AgGe<sub>2</sub>SbTe<sub>4</sub> (space group R3m, rhombohedral) was studied in ML-r2SCAN+rVV10, where its effective mass of electrons equals 0.194 m_0.
Within an ML model of a dielectric-dependent hybrid+SOC, a NaSb<sub>0.5</sub>Ta<sub>0.5</sub>O<sub>3</sub>/YSc<sub>0.25</sub>Al<sub>0.75</sub>O<sub>3</sub> heterostructure on a (001) Sr<sub>0.5</sub>Pb<sub>0.5</sub>TiO<sub>3</sub> substrate (remark: this method failed a lab check) is found to have a barrier height for holes going from NaTa<sub>0.5</sub>Sb<sub>0.5</sub>O<sub>3</sub> to YAl<sub>0.75</sub>Sc<sub>0.25</sub>O<sub>3</sub> of -0.43 eV.
Within ML-r²SCAN, the (110) surface of Ca2ZrHfGe2O10 (space group P-1) (from the bulk band edges) is found to have an ionization energy of 7.40 eV.
Within ML-r2SCAN+rVV10, the molybdenum(110)–titanium monosilicide (001) (FeB structure) interface (remark: this method failed a lab check) is found to have a work of separation of 4.13 J m-2.
RbCrF<sub>4</sub> (space group Fdd2, orthorhombic) was studied in ML-r2SCAN+U, where its effective mass of electrons equals 2.9 m_0.
Within an ML model of a learned potential, amorphous GeSiSbTeSe (atomic ratio Ge:Si:Sb:Te:Se = 10:27:26:22:15) is found to have a mass density (ρ) of 4.75 g/cc.
RbAlF<sub>4</sub> (space group P4/mbm, tetragonal) was studied in ML-r²SCAN, where its hole effective mass m<sub>h</sub>* equals 5.7 m_0.
an Ag<sub>0.5</sub>K<sub>0.5</sub>NbO<sub>3</sub>/potassium tantalate heterostructure on a (001) LaAl<sub>0.75</sub>Y<sub>0.25</sub>O<sub>3</sub> substrate was studied in an ML model of a dielectric-dependent hybrid+SOC (remark: this method failed a lab check), where its barrier height for electrons going from K<sub>0.5</sub>Ag<sub>0.5</sub>NbO<sub>3</sub> to KTaO<sub>3</sub> equals 0.62 eV.
A (001)-oriented surface of ScTi<sub>2</sub>Ga<sub>4</sub> (space group I4/mmm, tetragonal) was studied in ML-r²SCAN, where its r²SCAN adsorption energy of OH equals -1.53 eV.
Ba<sub>4</sub>Y<sub>2</sub>HfMg<sub>3</sub>P<sub>8</sub> (space group Cc, monoclinic) was studied in ML-HSE06, where its predicted bandgap equals 1.39 eV.
Mg8Zn7GaFe28Mo4 (space group Fm-3m) was studied in ML-r²SCAN, where its predicted bandgap equals 0.00 eV.
A (11-20)-oriented surface of In<sub>3</sub>Ni<sub>22</sub>Pt (space group P3m1, trigonal) was studied in ML-r²SCAN, where its work function equals 4.55 eV.
C<sub>16</sub>H<sub>15</sub>NO<sub>2</sub>S (space group P-1, triclinic) was studied in ML-r²SCAN, where its heat of formation equals -0.10 eV/atom.
Within ML-HSE06+SOC, In0.5625Ga0.4375As/InP on GaAs(001) (remark: this method failed a lab check) is found to have a barrier height for electrons going from In<sub>0.5625</sub>Ga<sub>0.4375</sub>As to InP of 0.26 eV.
Within ML-HSE06, SrCaAgBi (space group Amm2, orthorhombic) is found to have a predicted bandgap of 0.00 eV.
A Ca<sub>Al</sub> center in Ca<sub>11</sub>Al<sub>14</sub>O<sub>32</sub> (space group C2, monoclinic) was studied in ML-r2SCAN with HSE06 band edges (remark: further charges may be stable), where its (-/0) acceptor level above the valence band equals 2.04 eV.